All results below come from a machine-learned surrogate that estimates what the named method would give; none is a calculation or measurement. Some random noise has been added.

[ML-predicted r²SCAN+rVV10] The relaxed interfacial work of separation for Ru(0001) on Ta2C(01-12) (anti-CdI2 type) with oxygen at a coverage of 3/4 ML between them (remark: this method has passed no lab check, and failed one on pairs that react) is about 1.4 J/m^2.
For the relaxed interfacial work of separation of Os(0001)/TiO2(100) (rutile structure) with nitrogen at a coverage of 0.60 ML between film and substrate (remark: this method failed a lab check: a work of adhesion's change between two substrates), ML-predicted r²SCAN+rVV10 yields about 0.34 J/m^2.
This section concerns a H–Al defect pair (H(O)–Alᵢ) in alpha-aluminum(III) oxide, whose association energy for neutral defects (positive means attraction) in ML-predicted HSE06 hybrid DFT is 1.16 eV.
System: a single iron interstitial added to the As4V complex in diamond cubic elemental silicon; functional: ML-predicted HSE06 hybrid DFT; interstitial trapping energy (energy before capture minus energy after, neutral charge states throughout): 1.5 eV.
The ML-predicted r2SCAN meta-GGA prediction for the best-site segregation energy (interface minus semiconductor interior) of one fluorine atom in an interstitial position in the interfacial region of Ba (bcc)/Si(001) (remark: an idealized interface) is -4.6 eV.
Our ML-predicted r2SCAN meta-GGA estimate of the segregation energy (negative when the best interface site is more stable than a site inside the semiconductor) for beryllium on a host lattice site located at the Si(001)/Cd boundary (remark: an idealized interface) is -1.4 eV.
Density functional theory with ML-predicted HSE06 hybrid DFT puts the E_bind for neutral defects (isolated defects minus complex) for the Li_Si-Nb_i complex in diamond cubic Si (#227) at 3.0 eV.
Question: For a dopant-vacancy complex of composition P3V in elemental silicon with an interstitial niobium atom attached (remark: all defects neutral), what is the binding energy of the added interstitial in ML-predicted HSE06 hybrid DFT? Answer: 2.4 eV.
For a defect pair of an interstitial Ag atom and an interstitial Au atom (Agᵢ–Auᵢ) in 2H-aluminum nitride, the binding energy of the complex (neutral pair from neutral constituents, energy cost of separating the pair) at the ML-predicted HSE06 hybrid DFT level of theory is 3.9 eV.
If you need the segregation energy per dopant atom for the Sc_i defect where CaGe meets Si(001) (remark: an idealized interface), ML-predicted r2SCAN meta-GGA gives about -1.2 eV.
Method: ML-predicted r2SCAN meta-GGA; property: segregation energy (energy change on moving the dopant from inside the semiconductor to its most stable interface site); structure: an extra zirconium atom between lattice sites at the interface between HfSi2 and Ge(001) (remark: an idealized interface); value: about -2.8 eV.
We consider palladium at an interstitial site attached to the dopant-decorated vacancy Se4V in diamond cubic Si (Fd-3m) (remark: all defects neutral), for which the ML-predicted HSE06 hybrid DFT incremental interstitial binding energy is about 1.01 eV.
Estimated binding energy of the complex (neutral defects, > 0 is attractive) for F on Ge's site next to P on Si's site in zinc-blende SiGe (F-43m, an ordered alloy) (ML-predicted HSE06 hybrid DFT): 1.46 eV.
If you need the dopant segregation energy for a substitutional sulfur atom at the interface of Ti2In5 on SiGe(001) (remark: an idealized interface), ML-predicted r2SCAN meta-GGA gives -3.5 eV.
For the binding energy (positive if they attract) (between neutral defects) of the C–Pd complex (C_Si–Pd_i) in diamond cubic Si (Fd-3m), ML-predicted HSE06 hybrid DFT yields 0.57 eV.
